Machine-learning estimates, not calculations

Task: estimate the ML-r²SCAN+rVV10 result for ErMg (110) with a TiAl<sub>3</sub> (112) overlayer.
Answer: work of separation 2.42 J/m²

Task: estimate the ML-r²SCAN+rVV10 result for AlSb (110) with a Ni<sub>3</sub>Ge (110) overlayer (remark: this method failed a lab check: work of separation).
Answer: work of separation 3.03 J/m²